According to ML-r²SCAN, Si2 Ta9 Ti1 (P4/mmm) has a Ranganathan–Ostoja-Starzewski anisotropy index of 0.5.
At the ML-r²SCAN level, Fe2 Ge1 Mg2 (P4/mbm) shows a Ranganathan–Ostoja-Starzewski anisotropy index of 0.7.
According to ML-r2SCAN+rVV10, Bi11 Sb3 Si1 Te8 (R-3m) has a Ranganathan–Ostoja-Starzewski anisotropy index of 2.0.
According to ML-r²SCAN, As2 Ni7 Sb4 (Immm) has a Ranganathan–Ostoja-Starzewski anisotropy index of 0.3.
At the ML-r²SCAN level, B12 Co7 Lu4 Si5 Y3 (P31m) shows a Ranganathan–Ostoja-Starzewski anisotropy index of 0.14.
At the ML-r²SCAN level, Mn2 N1 Si1 Zn1 (Amm2) shows a Ranganathan–Ostoja-Starzewski anisotropy index of 0.3.
According to ML-r²SCAN, SiAu3 (Pmmn) has a Ranganathan–Ostoja-Starzewski anisotropy index of 1.8.
At the ML-r²SCAN level, Os1 Si1 Zr1 (Pnma) shows a Ranganathan–Ostoja-Starzewski anisotropy index of 0.4.
According to ML-r²SCAN, AgPb2BS4 (Pmn21) has a Ranganathan–Ostoja-Starzewski anisotropy index of 1.7.
At the ML-r²SCAN level, N6 Ta1 Ti2 Y3 (C2/m) shows a Ranganathan–Ostoja-Starzewski anisotropy index of 0.06.
At the ML-r2SCAN+U level, Am3 O7 Rh2 (I4/mmm) shows a Ranganathan–Ostoja-Starzewski anisotropy index of 0.7.
At the ML-r²SCAN level, MgCo2RhGa (P4/mmm) shows a Ranganathan–Ostoja-Starzewski anisotropy index of 1.0.
According to ML-r2SCAN+rVV10, Sn3SbAs2 (Fmm2) has a Ranganathan–Ostoja-Starzewski anisotropy index of 1.5.
According to ML-r2SCAN+rVV10, Be1 Cu1 S1 Sc1 Se2 (Cmcm) has a Ranganathan–Ostoja-Starzewski anisotropy index of 0.5.
According to ML-r²SCAN, As1 Hf4 In1 (I422) has a Ranganathan–Ostoja-Starzewski anisotropy index of 0.24.
According to ML-r2SCAN+U, SiCo7O12 (P1) has a Ranganathan–Ostoja-Starzewski anisotropy index of 0.3.
At the ML-r²SCAN level, Au1 Ru3 (Imma) shows a Ranganathan–Ostoja-Starzewski anisotropy index of 0.4.
According to ML-r2SCAN+rVV10, Tb3TeBr3 (I4132) has a Ranganathan–Ostoja-Starzewski anisotropy index of 1.7.
At the ML-r²SCAN level, As1 O6 Rh1 Sr1 (P-31c) shows a Ranganathan–Ostoja-Starzewski anisotropy index of 1.1.
At the ML-r²SCAN level, Al2 Ga1 Mg2 (R-3m) shows a Ranganathan–Ostoja-Starzewski anisotropy index of 0.5.
According to ML-r2SCAN+rVV10, Ba2 Cu3 N2 O14 Se2 (Cmc2_1) has a Ranganathan–Ostoja-Starzewski anisotropy index of 0.6.
According to ML-r²SCAN, NbCuAl2 (I4/mcm) has a Ranganathan–Ostoja-Starzewski anisotropy index of 0.4.
At the ML-r²SCAN level, Au1 B1 (Cmcm) shows a Ranganathan–Ostoja-Starzewski anisotropy index of 10.
At the ML-r2SCAN+U level, RbCrP2O7 (P21/c) shows a Ranganathan–Ostoja-Starzewski anisotropy index of 0.5.
At the ML-r²SCAN level, Fe1 Ge1 Li2 (F-43m) shows a Ranganathan–Ostoja-Starzewski anisotropy index of 1.3.
According to ML-r²SCAN, Ag1 Al1 F8 Se2 (P-3) has a Ranganathan–Ostoja-Starzewski anisotropy index of 2.6.
According to ML-r²SCAN, Ca1 Co2 In10 La1 (P-1) has a Ranganathan–Ostoja-Starzewski anisotropy index of 0.6.
At the ML-r²SCAN level, Tm3Sc3Co4Sn8 (C2/m) shows a Ranganathan–Ostoja-Starzewski anisotropy index of 0.23.
According to ML-r²SCAN, As2 In3 O12 Ta3 (P-62m) has a Ranganathan–Ostoja-Starzewski anisotropy index of 0.6.
According to ML-r²SCAN, Au2 Ca1 Cl1 Ga4 (Amm2) has a Ranganathan–Ostoja-Starzewski anisotropy index of 1.0.
According to ML-r²SCAN, La2 Rh1 Si4 V3 (P-4m2) has a Ranganathan–Ostoja-Starzewski anisotropy index of 0.4.
According to ML-r²SCAN, Al2BP3O12 (P63/m) has a Ranganathan–Ostoja-Starzewski anisotropy index of 0.3.